Estimated by a model fitted to DFT

cubic carbon (C) (Fd-3m, #227), tungsten–vacancy pair moving on the carbon sublattice, diamond-cubic, doubly negative by surrogate r2SCAN meta-GGA => migration barrier 7.82 eV
beta-gallium oxide (C2/m, #12), sulfur–oxygen complex (S_O–O_i) by ML-HSE06 hybrid DFT (remark: shallow levels aren't counted) => transition level above valence band (+2/0) 2.34 eV
4H-SiC (P63mc), Ti on Si's site next to interstitial Be by surrogate HSE06 hybrid DFT => binding energy (positive if they attract) (between neutral defects) 0.79 eV
monoclinic HfO2 (P21/c), C on O's site next to Cd on Hf's site by surrogate HSE06 hybrid DFT => binding energy (positive if they attract) (C_O(+1) + Cd_Hf(-2) → C_O–Cd_Hf(-1)) 1.31 eV
wurtzite GaN (P63mc), Hf on Ga's site next to interstitial Mn by ML-predicted HSE06 hybrid DFT (remark: shallow levels aren't counted) => transition level below conduction band (+3/+2) 2.17 eV
monoclinic ZrO2 (P21/c), Ga on Zr's site next to interstitial Ni by ML-estimated HSE06 hybrid DFT (remark: shallow levels aren't counted) => transition level above valence band (-2/-3) 5.19 eV
beta-silicon nitride, carbon–tin complex (CSi–SnSi) by ML-predicted HSE06 hybrid DFT => binding energy (positive if they attract) (C_Si(0) + Sn_Si(0) → C_Si–Sn_Si(0)) 0.45 eV
corundum (alumina), lanthanum–copper complex (La_Al–Cu_i) by estimated HSE06 hybrid DFT => binding energy (positive if they attract) (La_Al(0) + Cu_i(+1) → La_Al–Cu_i(+1)) 0.31 eV
rutile GeO2 (P42/mnm), Be on Ge's site next to I on O's site by ML-HSE06 hybrid DFT => binding energy (positive if they attract) (Fermi level at the conduction band's bottom) 2.12 eV
bixbyite In2O3 (Ia-3), Ni on In's site next to interstitial K by surrogate HSE06 hybrid DFT => binding energy (positive if they attract) (between neutral defects) 2.09 eV
cubic gallium arsenide (GaAs) (F-43m, #216), migration of the iron interstitial, zinc-blende, net charge 0 by ML-HSE06 hybrid DFT => migration barrier 0.53 eV
rock-salt magnesium oxide, tellurium–carbon complex (Te_O–C_i) by ML-HSE06 hybrid DFT => binding energy (positive if they attract) (Te_O(0) + C_i(-1) → Te_O–C_i(-1)) 0.57 eV
diamond cubic Si (Fd-3m), B on Si's site next to S on Si's site by ML-estimated HSE06 hybrid DFT => binding energy (positive if they attract) (Fermi level at the valence band's top) 0.8 eV
CoSi2 (Fm-3m), Al migration by the vacancy mechanism, fluorite-type, on Si's site, paired with a vacancy of Si by ML-estimated r2SCAN meta-GGA => migration barrier 1.87 eV
monoclinic ordered Hf0.5Zr0.5O2 (Pc, #7), vacancy–fluorine complex (v_Zr–F_i), long-range-ordered alloy by ML-predicted HSE06 hybrid DFT (remark: shallow levels aren't counted) => transition level above valence band (0/-1) 1.07 eV
AlAs (F-43m), Ge migration by the interstitial mechanism, zinc-blende, charge +4 by ML-predicted HSE06 hybrid DFT => migration barrier 2.05 eV
cubic scandium oxide, copper–magnesium complex (CuSc–MgSc) by ML-predicted HSE06 hybrid DFT (remark: shallow levels aren't counted) => transition level below conduction band (-2/-3) 2.42 eV
cubic boron arsenide, titanium–titanium complex (TiB–TiB) by ML-predicted HSE06 hybrid DFT (remark: shallow levels aren't counted) => transition level above valence band (+1/0) 0.97 eV
wurtzite zinc oxide, arsenic–phosphorus complex (AsZn–PO) by ML-estimated HSE06 hybrid DFT => binding energy (positive if they attract) (Fermi level at mid-gap) 2.22 eV
monoclinic IGZO (InGaZnO4) (P2/m, #10), germanium–tantalum complex (GeGa–TaGa), long-range-ordered alloy by ML-HSE06 hybrid DFT => binding energy (positive if they attract) (between neutral defects) -0.57 eV